Read every value below as a machine-learned estimate of what the stated method would give, not as a calculation or measurement. Some random noise has been added.

The ML-HSE06 functional places the binding energy (neutral pair relative to its separate neutral parts, positive if bound) for a single Hf interstitial and As occupying one Si site in adjacent positions in the silicon lattice at 0.37 eV.
Using ML-r2SCAN+rVV10, we find that the separation energy per unit area (after relaxation, impurity kept on the side that minimizes the energy) for Pt(001) in contact with monoclinic tungsten trioxide-type WO3(010) across an interface containing 0.88 ML of Ti (remark: this method failed a lab check: a work of adhesion's change between two substrates) is about 3.6 J/m².
Property: defect binding energy (pair and separate parts all uncharged, positive means bound); system: SiGe, ordered as zinc blende (the real alloy is random) containing C on the Si sublattice and substitutional Zn on the Si site as nearest neighbours; ML-HSE06 value: 0.0 eV.
In this work, the neutral-pair binding energy (positive when the pair is more stable than its separate neutral parts) for a pair of adjacent defects in zinc-blende ZnSe comprising substitutional P on the Se site and one Y atom in place of a host Zn atom at the ML-HSE06 level is 2.8 eV.
ML-r2SCAN+rVV10 relaxed film-substrate work of separation for the Sb(0001)/W2C(111) (ζ-Fe2N structure) boundary decorated with a sheet density of 1.2e15 H atoms per cm² (remark: this method has passed no lab check, and failed one on pairs that react): 0.46 J/m2.
As for WSi2(001) (molybdenum disilicide structure) coated with Ag(001), with 13.0 atoms of N per square nanometre at the boundary (remark: not checked against measurements), the relaxed film-substrate work of separation with ML-r2SCAN comes out at 0.8 J/m2.
For the first-neighbour pair formed by an interstitial W atom and an extra Cu atom between lattice sites in Si (Fd-3m) (remark: all defects neutral), ML-HSE06 gives the defect-pair binding energy as 0.77 eV.
Next is one Co atom in an interstitial position next to an extra F atom between lattice sites in fluorite CeO2 (remark: all defects neutral), where ML-HSE06 puts the pairwise binding energy at 2.66 eV.
In the case of an extra H atom between lattice sites in the interfacial region of Ti5Si3/SiGe(001) (remark: an idealized interface), the bulk-to-interface transfer energy (dopant energy at the best interface site minus that in the semiconductor) from ML-r2SCAN is about -1.7 eV.
With the ML-r2SCAN functional, the solute segregation energy (energy with the dopant at its preferred interface site less that with it in the semiconductor) for substitutional In at the interface of Si(111) with an overlayer of Hf3Si2 (remark: an idealized interface) works out to -1.0 eV.
Checked the ML-HSE06 pair binding strength (energy by which the neutral pair lies below its separate neutral constituents) for the Zn vacancy in the first coordination shell of a single C atom replacing Te in zinc-blende ZnTe and got 0.21 eV.
Checked the ML-r2SCAN best-site segregation energy (interface minus semiconductor interior) for interstitial Ag at the buried interface of amorphous In0.8Nb0.2O1.7-covered Si(001) (remark: an idealized interface; a learned potential made the glass) and got -2.0 eV.
The value we adopt for the ML-r2SCAN interfacial segregation energy of the Cr interstitial at the interface of YNi on Si(001) (remark: an idealized interface) is -2.25 eV.
This section concerns a single Ru atom replacing Si directly beside Ag at a site normally held by Si in 4H-SiC (remark: all defects neutral), whose pairwise binding energy in ML-HSE06 is 1.32 eV.
ML-r2SCAN | the Ti_i defect at the buried interface of Co-covered Ge(110) (remark: an idealized interface) | interface segregation energy (referenced to the dopant inside the semiconductor, negative if the best interface site attracts it) | -3.38 eV
